Estimates for ideal, clean interfaces

crystal	functional	remark	interfacial work of separation [J m⁻²]
Fdd2 Y3Ge5(010) on R-3c Ti2O3(11-20)	ML-estimated r²SCAN+rVV10	-	1.32
rutile-type CoF$_{2}$ (110)/orthorhombic BaAu$_{2}$P$_{4}$ (001) stack	ML-estimated r²SCAN+rVV10	-	0.76
ζ-Fe2N-type W$_{2}$C (101)/CrB-type TaB (001) stack	ML-estimated r²SCAN+rVV10	-	5.31
tetragonal Pt$_{2}$Si (112)/face-centered cubic Au (110) stack	ML-estimated r²SCAN+rVV10	-	2.87
mullite-type Bi$_{2}$Al$_{4}$O$_{9}$ (001)/rhombohedral SbI$_{3}$ (01$\bar{1}$2) stack	ML-estimated r²SCAN+rVV10	-	0.61
P3121 IrGe4(10-10) on Pnma LaAsTe(001)	ML-estimated r²SCAN+rVV10	this method failed a lab check: work of separation	1.25
rhombohedral Sb (0001)/hexagonal K$_{3}$P (10$\bar{1}$0) stack	ML-estimated r²SCAN+rVV10	this method failed a lab check: work of separation	0.36
orthorhombic ZrGe$_{2}$ (010)/cubic GaP (110) stack	ML-estimated r²SCAN+rVV10	this method failed a lab check: work of separation	1.86
Fm-3m Cu(100) on P6/mmm SrPd5(10-10)	ML-estimated r²SCAN+rVV10	-	3.36
cubic TiC (100)/tetragonal Hf$_{2}$Si (001) stack	ML-estimated r²SCAN+rVV10	-	3.54
rhombohedral NaTmS$_{2}$ (0001)/hexagonal CdSe (11$\bar{2}$0) stack	ML-estimated r²SCAN+rVV10	-	0.39
Fm-3m Co2MnAl(111) on F-43m AlP(111)A	ML-estimated r²SCAN+rVV10	this method failed a lab check: work of separation	3.08